Every entry in this file is a machine-learned estimate of what the listed functional would return, not a calculated or measured result. Some random noise has been added.

The estimated DFT-r2SCAN result for the dopant segregation energy of substitutional tin located at the SiGe(100)/amorphous Si0.6Ca0.4O1.16N0.29 boundary (remark: an idealized interface; a learned potential made the glass) is about -0.1 eV.
We consider tantalum at an interstitial site added to a single GeV defect in silicon-I (remark: all defects neutral), for which the estimated DFT-HSE06 incremental interstitial binding energy is 3.3 eV.
At the estimated DFT-r2SCAN level, the interface segregation energy for tin on a host lattice site at the interface of Ge(100) with an overlayer of PdIn (remark: an idealized interface) is about -0.6 eV.
For reference, the estimated DFT-r2SCAN work of separation for the Ru(0001)/tungsten carbide-type TaN(10-10) interface with chlorine at 0.67 monolayer coverage (remark: not checked against measurements) is about 0.7 J/m².
Result for the niobium-ruthenium pair (Nb(i)–Ru(Ge)) in zinc-blende Si0.5Ge0.5 (alloy with ordered site occupancy), estimated DFT-HSE06 level, binding energy (positive if they attract) (between neutral defects): 1.4 eV.
For a vacancy of Si next to vanadium on Si's site in HfSiO4 (I41/amd), the association energy for neutral pair from neutral constituents (positive means attraction) at the estimated DFT-HSE06 level of theory is about 3.5 eV.
The short answer is that the estimated DFT-r2SCAN dopant segregation energy for the Ti3Rh5 (relaxed from COD 1523696)/Si(110) interface with magnesium at a site normally held by Si (remark: an idealized interface) is -3.0 eV.
The table lists the estimated DFT-HSE06 E$_{bind}$ (neutral pair from neutral constituents, isolated defects minus complex) for the tungsten-platinum pair (W$_{i}$–Pt$_{C}$) in diamond (carbon) as 4.48 eV.
